crystal  space group  functional  hole effective mass along [001] [m₀]
rhombohedral Zn₃PN  R-3c  ML-r2SCAN  0.6
monoclinic C₄₀H₁₆I₂N₈O₂  C2  ML-r²SCAN+rVV10  4
rhombohedral Tl₃K₃GeBr₈  R-3m  ML-r²SCAN+rVV10  5
orthorhombic HgMg₂AgF₈  Cmmm  ML-r2SCAN  10
MgGa2Se4  P-42m  ML-r²SCAN+rVV10  2.4
Cs2PdSeS  Cmc21  ML-r2SCAN  1.6
Li8H4N4O2Pb  C2221  ML-r²SCAN+rVV10  3
FrRbTiSO2  P2221  ML-r2SCAN  4